compound	symmetry	theory	result
Ti2Zn3SnF16	R3	ML-r2SCAN shifted to the HSE06 gap	energy at which direct absorption first reaches 10 per micrometre 4.65 eV
CsKFeH4	Cmcm, #63	ML-r2SCAN shifted to the HSE06 gap	constringence 11.8
Tl2ZrO5	Cmc2_1, #36	ML-r2SCANh, of the electrons alone, at long wavelengths	refr. index 2.23
Ca3Mg6Ge2Si3	P6_3/m, #176	ML-DFT (r2SCAN)	F_vib(200 K) 18.8 meV per atom